Approximate values from a learned model for possibly hypothetical materials

Compound, Space group, System, Method, Surface energy [J/m2]
CW, Cmmm, (010) surface, ML-r²SCAN+rVV10, 3.21
triclinic Co₃CrZn₉Ta₃N₁₃, P1, (10-1) surface plane, ML-r²SCAN, 1.25
monoclinic In₂MnSrO₆, C2/c, (010) surface plane, ML-r²SCAN+U, 1.10
cubic Ti₆Pd₆Ca₅, Im-3m, (110) surface plane, ML-r²SCAN, 1.09
cubic Y₃AsTe₃, I4₁32, (110) surface plane, ML-r²SCAN+rVV10, 0.75
K2Ge3As3, Pnnm, (010) surface, ML-r²SCAN, 0.24
(NH4)2Rb10LiZn6RhF28, P1, (001) surface, ML-r²SCAN+rVV10, 0.39
Zr7Pd6, R-3m, (01-12) surface, ML-r²SCAN, 1.77
orthorhombic WIn₃O₆, C222₁, (310) surface plane, ML-r²SCAN, 0.86
orthorhombic Sn₄Au₇Ca₃, Imm2, (100) surface plane, ML-r²SCAN, 0.70
tetragonal YBeSi₅OsPdPt₇, P4/mbm, (001) surface plane, ML-r²SCAN, 1.62
Nb2Eu7N, R-3m, (0001) surface, ML-GGA-PBEsol, 0.63
hexagonal Ta₅Si₃, P6₃/mcm, (10-11) surface plane, ML-r²SCAN, 2.45
Zr4RhCu, I422, (110) surface, ML-r²SCAN, 1.87
tetragonal Bi₂SnMg, I-42d, (102) surface plane, ML-r²SCAN+rVV10, 0.48
orthorhombic Cu₅LaSi₃, Cmcm, (010) surface plane, ML-r²SCAN, 1.33